formula; symmetry; system; functional; remark; result
ThRh3Si2; P6/mmm; (21-31) surface; ML-r2SCAN meta-GGA; -; electron work function 4.1 eV
Sr2Ca2ScInCl10; P2_1, #4; (100)-oriented surface; ML-r2SCAN+rVV10; -; ionisation energy 5.7 eV
MoMgB24C4; P2_12_12_1, #19; temperature: 300; ML-r2SCAN meta-GGA; -; mean κ_lat at 300 K with no phonon–isotope scattering (r2SCAN phonon BTE) 33 W/mK
F8H8OS2; Cmmm, #65; -; ML-r2SCAN+rVV10; -; electron band mass 2.4 m0
CaCo2Au10Sn3; P4/mmm, #123; (210)-oriented surface; ML-RPBE; -; DFT-RPBE adsorption energy E_ads of H 0.0 eV
Ti3Co4Sb3; Imm2, #44; (010)-oriented surface; ML-r2SCAN meta-GGA; -; surface energy γ 1.6 J/m2
Sr4CaAl2Sn8Pd8; C222; (001) surface; ML-r2SCAN meta-GGA; -; electron work function 3.2 eV
BaNbO3(100) on a ZnTe(110) substrate; -; -; ML-r2SCAN+rVV10; this method failed a lab check; interfacial work of separation 0.6 J/m2
CuZn3InS5; P1; Al on Zn's site, in the growth that favours it most; ML-r2SCAN with HSE06 band edges; further charges may be stable; defect formation enthalpy with the Fermi energy at midgap 0.1 eV
Rb2Pb3F8; C2/m; -; ML-r2SCAN+rVV10; -; predicted electronic band gap 4.2 eV
Y3Ni in contact with amorphous ZrO2; -; -; ML-r2SCAN meta-GGA; "a learned potential made the glass; this method failed a lab check"; Φm,eff 3.6 eV
TcAsO2F8; P21/c; (10-1) surface, from the bulk band edges; ML-HSE06 hybrid DFT; -; ionisation energy 11.1 eV
Ta6Fe7; R-3m; neutral Fe vacancy, Fe-rich; ML-r2SCAN+rVV10; -; energy of formation 2.8 eV
monolayer WSSe (S side down) on Ti2CCl2; -; -; ML-r2SCAN+rVV10; -; ideal work of separation (unrelaxed) 0.3 J/m2
LiZn5Br12; C2/m; -; ML-r2SCAN+U+rVV10; -; predicted electronic band gap 0.0 eV
PaSbTe3; R-3, #148; Pa_Sb + Sb_Pa antisite pair, charge: 0; ML-r2SCAN+rVV10; -; formation energy of a close antisite pair 0.3 eV